# Properties predicted by machine learning for possibly hypothetical materials (not simulated directly)

We ran ML-r2SCAN+rVV10 on F-43m SiGe(110) on I4/mmm BaO2(110), fit 3 (remark: this method failed a lab check) and found that its work of separation W_sep is 1.25 J/m2.
When non-crystalline germanium aluminum magnesium oxide (Ge0.49Al0.27Mg0.24O1.625) is calculated with ML-r2SCAN meta-GGA (remark: a learned potential made the glass), the static dielectric constant is 8.6.
We ran ML-r2SCAN+rVV10 on Fe (110) bonded to SnO2-ended BaSnO3 (001) (remark: this method failed a lab check) and found that its work of separation W_sep is 2.33 J/m2.
We ran ML-r2SCAN+rVV10 on monoclinic CdZnInOF5 [Pc] and found that its m_e* is 0.39 m₀.
When a (12-32) slab of rhombohedral barium technetium oxide (Ba4TcO6) [R-3c] is calculated with ML-r2SCAN meta-GGA, the surface energy γ is 0.80 J/m2.
When Co3GaB2 [C2/m] is calculated with ML-r2SCAN meta-GGA, the ΔH_f is -0.19 eV/atom.
When Ag (110)/single-layer Bi2Se3 is calculated with ML-r2SCAN+rVV10, the work of separation without relaxation is 0.84 J/m2.
We ran ML-r2SCAN+U on monoclinic EuMnSeSO6 [C2/c] and found that its predicted band-gap energy is 0.26 eV.
We ran ML-r2SCAN+rVV10 on hexagonal Ti (0001)/orthorhombic Ag2BaSnS4 (100) (remark: this method failed a lab check) and found that its work of separation W_sep is 2.90 J/m2.
When a (010) slab of triclinic scandium indium sulfide (ScInS3) [P-1] is calculated with ML-r2SCAN meta-GGA, the IP is 6.55 eV.
When tetragonal strontium manganese oxide (SrMnO2) [P-42_1m] is calculated with ML-r2SCAN+U, the predicted band-gap energy is 2.10 eV.
When the cubic Rb2PbCl6 (111)/cubic SrCl2 (111) heterojunction is calculated with ML-r2SCAN+rVV10 with HSE06 band edges, the valence band offset ΔE_v (positive if lower in the substrate) is -0.34 eV.
We ran ML-HSE06 hybrid DFT on the (110) surface of HgCd2OS2 [Cmc21] (from the bulk band edges) and found that its IP is 6.49 eV.
We ran ML-r2SCAN+rVV10 on amorphous Sn50Si24In14Ga12 oxide (remark: a learned potential made the glass) and found that its Young's modulus E is 104 GPa.
When In0.125Al0.6875Ga0.1875As0.5625P0.4375/In0.125Al0.875P on GaAs(110) is calculated with ML-HSE06+SOC (remark: this method failed a lab check), the valence band offset ΔE_v (positive if lower in the second layer) is 0.32 eV.
When MnZnCo2Cu2S6O24 [C2/m] is calculated with ML-r2SCAN+rVV10, the predicted band-gap energy is 0.71 eV.
We ran ML-r2SCAN+rVV10 on amorphous As11Te36Se53 (remark: a learned potential made the glass) and found that its ρ is 4.94 g cm⁻³.
When hexagonal Hf-Al-Ni compound Hf2Al3Ni2(11-20) [P6/mmm] is calculated with ML-r2SCAN meta-GGA, the surface energy γ is 2.05 J/m2.
We ran ML-r2SCAN+rVV10 with HSE06 band edges on As vacancy in BaSr2As2 [P-3m1] (in the growth that favours it most) (remark: further charges may be stable) and found that its defect formation energy E^f for a mid-gap Fermi level is 0.65 eV.
When amorphous La84Ba16 oxynitride with 50% N is calculated with ML-r2SCAN meta-GGA (remark: a learned potential made the glass), the static dielectric constant is 26.2.
When monolayer ZrS2 on Sn(100) is calculated with ML-r2SCAN+rVV10, the work of separation without relaxation is 0.47 J/m2.
When tetragonal cadmium tin selenide (Cd2SnSe4) [I-42m] is calculated with ML-r2SCAN meta-GGA, the static ε_r is 9.8.
When hexagonal Dy (0001)/tetragonal CaGeN2 (110) is calculated with ML-r2SCAN+rVV10 (remark: this method failed a lab check), the work of separation W_sep is 2.88 J/m2.
We ran ML-r2SCAN+U on monoclinic CaMnB2O5(001) [P2_1/c] (from the bulk band edges) and found that its IP is 5.29 eV.